Properties predicted by machine learning for possibly hypothetical materials:

According to ML-HSE06 + SOC, In0.125Ga0.875Sb/AlSb on InAs0.75Sb0.25(001) (remark: this method failed a lab check) has a CBO (AlSb − In0.125Ga0.875Sb) of 0.6 eV.

At the ML-DFT-r2SCAN level, the (100) surface plane of cubic vanadium dioxide [Pa-3] (from the bulk band edges) shows an ionisation energy of 6.2 eV.

According to ML-r2SCAN+rVV10, the (10-10) surface plane of trigonal Al7Y2N6 [P-31m] has a surface formation energy of 1.7 J/m².

At the ML-HSE06 + SOC level, the interface of Al0.5Ga0.5As0.1875Sb0.8125 with AlAs on a (001) InP substrate (remark: this method failed a lab check) shows a CBO (AlAs − Al0.5Ga0.5As0.1875Sb0.8125) of -0.4 eV.

According to ML-DFT-r2SCAN, rhombohedral KPt2Se3 [R-3m] has a formation energy from the elements of -0.8 eV/atom.

At the ML-r2SCAN+rVV10 with HSE06 band edges level, cubic InP(110) on a rhombohedral SrCN2(01-12) substrate shows a VBO (InP − SrCN2) of 1.5 eV.

According to ML-HSE06 + SOC, the interface of InAs with InxAl1−xSb (x = 0.125) on a (001) InP substrate (remark: this method failed a lab check) has a VBO (InAs − In0.125Al0.875Sb) of -0.4 eV.

At the ML-r2SCAN+rVV10 level, HfZrSiON glass (18.9 at.% Hf, 14.3 at.% Zr, 2.5 at.% Si, 50.2 at.% O and 14.1 at.% N) (remark: a learned potential made the glass) shows a ΔEf of -3.2 eV/atom.

At the ML-DFT-r2SCAN level, the a-ZrO2–Zn3Nb interface (remark: a learned potential made the glass) shows an unrelaxed interfacial separation energy per unit area of 1.2 J/m².

At the ML-DFT-r2SCAN level, tetragonal Sc5ZnAl4 [P4/mmm] shows a plasma energy of 3.1 eV.

At the ML-r2SCANh level, rhombohedral Mg3Si5As6 [R3] shows a predicted band gap of 1.9 eV.

At the ML-DFT-HSE06 level, trigonal CaAgTiF6 [P-31c] shows a predicted band gap of 3.1 eV.